These calculated values have been blurred a little, so none is exact.

Question: For substitutional Be on the Al or Ga site at the AlAs/GaAs(001) heterointerface (1.56×10¹⁴ per cm²), what is the segregation energy (from the interior of GaAs) in approximate HSE? Answer: 0.05 eV.
When TiO2(101) (I41/amd) grown on benitoite-type BaTiSi3O9(11-20) is treated with approximate r2SCAN+rVV10 with HSE06 band edges, the valence offset (film less substrate) is about 0.42 eV.
For the binding energy (positive if they attract) (C_N(-1) + Y_Al(0) → C_N–Y_Al(-1)) for an Y dopant on an Al site paired with a C dopant on a N site in AlN, the approximate PBE0 value is about -0.48 eV.
The migration barrier (along [1 0 0]) that approximate HSE assigns to Co migration by the interstitial mechanism in HfZrO4 (Pc, ordered ferroelectric, charge 0, unpaired electrons: 1) is about 1.8 eV.
We report the approximate HSE top of the highest hop in which the guest moves for Va_Zn-mediated Al_Zn diffusion in ZnO (charge state -1) as about 1.8 eV.
Applied to C2/m CuAl(10-1) on P-3m1 BaMg2Sb2(0001) (remark: this method failed a lab check: a barrier's change between two metals on one substrate), approximate r2SCAN+rVV10 with HSE06 band edges gives the hole barrier as 0.44 eV.
Entry for LuTl on amorphous ZrO2 (remark: a learned potential made the glass): approximate r²SCAN unrelaxed work of separation = 3.24 J/m².
